crystal & symmetry & functional & largest shear d [pC/N] \\
\hline
CaLaPTe & R3m & ML-r2SCAN+rVV10 and r2SCAN & 4 \\